Surrogate-model predictions

cubic MgAu (100) grown on trigonal SrMg2Bi2 (10-11) by ML-predicted r²SCAN+rVV10 (remark: this method failed a lab check: work of separation) -> work of interfacial separation 1.2 J m-2
hexagonal Zr (0001) grown on cubic Ca (110) by ML-predicted r²SCAN+rVV10 -> work of interfacial separation 1.7 J m-2
cubic CsBr (100) grown on trigonal SrMg2N2 (0001) by ML-predicted r²SCAN+rVV10 -> work of interfacial separation 0.2 J m-2
Fe2P-type Pd2Si (0001) grown on tetragonal La2Pd2O5 (100) by ML-predicted r²SCAN+rVV10 (remark: this method failed a lab check: work of separation) -> work of interfacial separation 1.6 J m-2
Cu3Au-type NbIr3 (100) grown on trigonal Ta2C (10-10) by ML-predicted r²SCAN+rVV10 -> work of interfacial separation 6.5 J m-2
D0a Cu3Al (001) grown on A15 W (110) by ML-predicted r²SCAN+rVV10 -> work of interfacial separation 4.1 J m-2
hexagonal CuS (0001) grown on hexagonal Sr3GaN3 (0001) by ML-predicted r²SCAN+rVV10 (remark: this method failed a lab check: work of separation) -> work of interfacial separation 1.4 J m-2
hexagonal ZrB2 (11-20) grown on B1 KF (100) by ML-predicted r²SCAN+rVV10 (remark: this method failed a lab check: work of separation) -> work of interfacial separation 0.7 J m-2
tetragonal CuGaSe2 (110) grown on cubic LuNiSb (110) by ML-predicted r²SCAN+rVV10 -> work of interfacial separation 1.4 J m-2
orthorhombic BaPd (010) grown on half-Heusler YNiSb (110) by ML-predicted r²SCAN+rVV10 (remark: this method failed a lab check: work of separation) -> work of interfacial separation 1.3 J m-2
MAX-phase Ti2GaN (0001) grown on cubic ScPt (111) by ML-predicted r²SCAN+rVV10 -> work of interfacial separation 3.8 J m-2
P-3m1 BaMg2Sb2(0001) on P21 Te2O5(100) by ML-predicted r²SCAN+rVV10 -> work of interfacial separation 2.5 J m-2
orthorhombic MoP2 (010) grown on cubic HfC (100) by ML-predicted r²SCAN+rVV10 -> work of interfacial separation 1.9 J m-2
monoclinic Hf2Te (100) grown on monoclinic LuTaO4 (010) by ML-predicted r²SCAN+rVV10 (remark: this method failed a lab check: work of separation) -> work of interfacial separation 1.3 J m-2
cubic NiAl (110) grown on orthorhombic PbBr2 (001) by ML-predicted r²SCAN+rVV10 (remark: this method failed a lab check: work of separation) -> work of interfacial separation 0.5 J m-2
Ca (001) on top of SrVO3 (110) by ML-predicted r²SCAN+rVV10 (remark: this method has passed no lab check, and failed one on pairs that react) -> work of separation (WoS) 1.8 J m-2
tetragonal HfSiS (001) grown on t-ZrO2 (001) by ML-predicted r²SCAN+rVV10 (remark: this method failed a lab check: work of separation) -> work of interfacial separation 2 J m-2
hexagonal Zr5Si3 (10-11) grown on tetragonal CuAl2 (101) by ML-predicted r²SCAN+rVV10 -> work of interfacial separation 3.6 J m-2
cubic SrPd2 (100) grown on tetragonal Sr4As2O (001) by ML-predicted r²SCAN+rVV10 (remark: this method failed a lab check: work of separation) -> work of interfacial separation 1.4 J m-2
CsCl-type VTc (110) grown on cubic TiC (100) by ML-predicted r²SCAN+rVV10 -> work of interfacial separation 4 J m-2
rhombohedral InSe (0001) grown on γ-Ca2GeO4 (100) by ML-predicted r²SCAN+rVV10 -> work of interfacial separation 0.4 J m-2
tetragonal ZrAl3 (001) grown on monoclinic Ni3Sn4 (001) by ML-predicted r²SCAN+rVV10 -> work of interfacial separation 2.8 J m-2
cubic Cu3NbS4 (100) grown on cubic AgCl (100) by ML-predicted r²SCAN+rVV10 -> work of interfacial separation 0.9 J m-2
monoclinic Ni3Sn4 (100) grown on tetragonal Pd4S (110) by ML-predicted r²SCAN+rVV10 -> work of interfacial separation 3.2 J m-2